Formula & Method & Remark & Formation energy E$_f$ [eV/atom] \\
\hline
a-S$_{13}$Si$_3$Te$_{79}$As$_5$ & ML-r2SCAN+D3 & a learned potential made the glass & 0.07 \\
a-Si$_{0.64}$Ta$_{0.22}$Y$_{0.14}$O$_{1.535}$N$_{0.337}$ & ML-DFT-r2SCAN & a learned potential made the glass & -2.64 \\
amorphous 66.7SiO$_2$–21.3Y$_2$O$_3$–12Al$_2$O$_3$ (mol%) & ML-DFT-r2SCAN & a learned potential made the glass & -3.24 \\
amorphous 42.9Ga$_2$O$_3$–57.1MgO (mol%) & ML-DFT-r2SCAN & a learned potential made the glass & -2.43 \\
a-Si$_{0.76}$Y$_{0.19}$Sc$_{0.05}$O$_{1.081}$N$_{0.533}$ & ML-DFT-r2SCAN & a learned potential made the glass & -2.43 \\
a-Ga$_{0.49}$Y$_{0.42}$Ti$_{0.09}$O$_{1.242}$N$_{0.202}$ & ML-DFT-r2SCAN & a learned potential made the glass & -2.69 \\
a-Al$_{0.83}$La$_{0.17}$O$_{1.128}$N$_{0.248}$ & ML-DFT-r2SCAN & a learned potential made the glass & -2.84 \\
amorphous Si14Ga15Se71 & ML-r2SCAN+D3 & a learned potential made the glass & -0.34 \\
a-Sb$_{30}$Ga$_{23}$Se$_{47}$ & ML-r2SCAN+D3 & a learned potential made the glass & -0.33 \\
a-As$_{27}$Ge$_{25}$Te$_{48}$ & ML-r2SCAN+D3 & a learned potential made the glass & 0.09 \\
a-Ge$_{25}$Si$_9$Se$_{66}$ & ML-r2SCAN+D3 & a learned potential made the glass & -0.23 \\
a-Ge$_{14}$Te$_5$S$_{81}$ & ML-r2SCAN+D3 & a learned potential made the glass & -0.07 \\
a-Si$_{0.91}$La$_{0.09}$O$_{1.702}$N$_{0.168}$ & ML-DFT-r2SCAN & a learned potential made the glass & -2.78 \\
a-Si$_{37}$Sb$_{14}$As$_5$Te$_{44}$ & ML-r2SCAN+D3 & a learned potential made the glass & 0.05 \\
a-As$_{33}$Ge$_{17}$Se$_{39}$Te$_{11}$ & ML-r2SCAN+D3 & a learned potential made the glass & -0.03 \\
amorphous As21Te58Se21 & ML-r2SCAN+D3 & a learned potential made the glass & 0.08 \\